Estimated by a model fitted to DFT

When CoPt(001) on Pb2ZrTiO6(110) [perovskite (100)] is calculated with estimated r2SCAN+rVV10 (remark: this method failed a lab check: work of separation), the work of separation W_sep is 1.84 J m-2.
When ScB2(0001) on tetragonal MoO2(100) is calculated with estimated r2SCAN+rVV10, the work of separation W_sep is 4.13 J m-2.
We ran estimated r2SCAN+rVV10 on Ni3Se2(10-11) on Ti2InN(0001) and found that its work of separation W_sep is 3.54 J m-2.
We ran estimated r2SCAN+rVV10 on Cr(110) on Zr5Al3C(10-11) and found that its work of separation W_sep is 3 J m-2.
When Cd(0001) on NbB(111) (CrB structure) is calculated with estimated r2SCAN+rVV10 (remark: this method has passed no lab check, and failed one on pairs that react), the work of separation W_sep is 2.1 J m-2.
We ran estimated r2SCAN+rVV10 on AuSn(10-10) on Ta2Te3(20-1) and found that its work of separation W_sep is 0.5 J m-2.
When Im-3m Ta(110) on I41/a BaAu2O4(112) is calculated with estimated r2SCAN+rVV10 (remark: this method failed a lab check: work of separation), the work of separation W_sep is 6.55 J m-2.
We ran estimated r2SCAN+rVV10 on TiO2(101) (P42/mnm) on Cs2O(0001) and found that its work of separation W_sep is 0.47 J m-2.
We ran estimated r2SCAN+rVV10 on NbSe2(0001) on PbTe(100) (remark: this method failed a lab check: work of separation) and found that its work of separation W_sep is 0.47 J m-2.
We ran estimated r2SCAN+rVV10 on I4/mmm Gd2BiO2(103) on Pm-3m TiTc(111) and found that its work of separation W_sep is 2.56 J m-2.
We ran estimated r2SCAN+rVV10 on CsF(100) on Cu2ZnSnSe4(100) and found that its work of separation W_sep is 0.24 J m-2.
We ran estimated r2SCAN+rVV10 on perovskite CaSnO3(010) on SrBi2Ta2O9(100) and found that its work of separation W_sep is 2.02 J m-2.
We ran estimated r2SCAN+rVV10 on Y2C(10-14) on TaAs(001) and found that its work of separation W_sep is 2.65 J m-2.
We ran estimated r2SCAN+rVV10 on FeSn(0001) on BeO(0001)A (remark: this method failed a lab check: work of separation) and found that its work of separation W_sep is 2.76 J m-2.
When P63/mmc Tl(10-11) on P-3m1 Mg3Sb2(10-11) is calculated with estimated r2SCAN+rVV10 (remark: this method failed a lab check: work of separation), the work of separation W_sep is 0.63 J m-2.
We ran estimated r2SCAN+rVV10 on Fm-3m La(111) on F-43m ZrCoBi(100) (remark: this method failed a lab check: work of separation) and found that its work of separation W_sep is 2.36 J m-2.
When Zr2Si(001) on Y2Si2O7(110) is calculated with estimated r2SCAN+rVV10 (remark: this method failed a lab check: work of separation), the work of separation W_sep is 1.67 J m-2.
We ran estimated r2SCAN+rVV10 on AgAlSe2(101) on CaNb2O4(100) and found that its work of separation W_sep is 1.1 J m-2.
When Co2MnSi(110) on TiO(20-1) is calculated with estimated r2SCAN+rVV10, the work of separation W_sep is 2.9 J m-2.
When Ti2AlC(0001) on NiS(11-20) is calculated with estimated r2SCAN+rVV10, the work of separation W_sep is 4.01 J m-2.
We ran estimated r2SCAN+rVV10 on P-6m2 MoP(10-10) on P4/mbm RbAlF4(001) (remark: this method failed a lab check: work of separation) and found that its work of separation W_sep is 0.22 J m-2.
When P63/mmc Ti2AlN(10-10) on Pm-3m MgPd(100) is calculated with estimated r2SCAN+rVV10, the work of separation W_sep is 2.24 J m-2.
We ran estimated r2SCAN+rVV10 on hexagonal BN(0001) on CaMg2As2(0001) and found that its work of separation W_sep is 0.35 J m-2.
We ran estimated r2SCAN+rVV10 on I-42m Cu2WS4(001) on Fm-3m AgCl(100) and found that its work of separation W_sep is 0.54 J m-2.
When Ca2ZnN2(001) on Ca2Ta2O7(100) is calculated with estimated r2SCAN+rVV10, the work of separation W_sep is 1.59 J m-2.
We ran estimated r2SCAN+rVV10 on Cu3Al(001) on ZnSnF6(01-12) (remark: this method failed a lab check: work of separation) and found that its work of separation W_sep is 0.65 J m-2.
When In(001) on CdAs2(110) is calculated with estimated r2SCAN+rVV10 (remark: this method failed a lab check: work of separation), the work of separation W_sep is 0.95 J m-2.
When CuAu3(110) on Ba2ZnAs2(010) is calculated with estimated r2SCAN+rVV10 (remark: this method failed a lab check: work of separation), the work of separation W_sep is 1.62 J m-2.
We ran estimated r2SCAN+rVV10 on spinel-type ZnAl2O4(001) covered by Cu(111) (remark: this method failed a lab check: a work of adhesion's change between two substrates) and found that its work of separation W_sep is 0.93 J m-2.
When Gd2BiO2(101) on Co2MnSi(111) is calculated with estimated r2SCAN+rVV10, the work of separation W_sep is 2.44 J m-2.
When RbErS2(0001) on Cs2TeBr6(111) is calculated with estimated r2SCAN+rVV10, the work of separation W_sep is 0.35 J m-2.
When P42/mcm AgTaF6(001) on F-43m LiZnN(110) is calculated with estimated r2SCAN+rVV10, the work of separation W_sep is 1.13 J m-2.